Machine-learning estimates, not calculations

Calculations on Cl on O's site next to interstitial K in rutile TiO2 in P42/mnm with ML-predicted HSE yield a pair binding energy for Cl_O⁺ + Kᵢ⁺ -> (Cl_O-Kᵢ)²⁺ (positive means attraction) of -0.03 eV. Calculations on a B vacancy next to a Cl interstitial defect in cubic boron arsenide with estimated HSE yield a pair binding energy for V_B⁻ + Clᵢ⁰ -> (V_B-Clᵢ)⁻ (positive means attraction) of 2.82 eV. Calculations on Fe on Ti's site next to Hf on Sr's site in tetragonal SrTiO3 in I4/mcm with ML-predicted HSE (remark: shallow levels aren't counted) yield a (4+/3+) CTL above the VBM of 0.31 eV. With ML-HSE, we obtain for a Ca-on-Zr substitution next to a Na interstitial defect in monoclinic zirconium oxide in P2₁/c, #14 a pair binding energy for neutral defects (positive means attraction) of 3.94 eV.